Values estimated by a neural network for materials that may not exist (not simulated directly):

TaMn2B4 in Immm, (001) surface
functional: ML-r²SCAN
surface energy per unit area: 2.4 J/m²

Ba3MnUTe6 in R-3c
functional: ML-r2SCAN+rVV10
hole effective mass m_p*: 1.7 m0

BaAl2Si2 in P4/nmm
functional: ML-r²SCAN
plasma frequency: 4.5 eV

monolayer WSe2 on Ni(110)
functional: ML-r2SCAN+rVV10
ideal work of separation (unrelaxed): 1.2 J/m²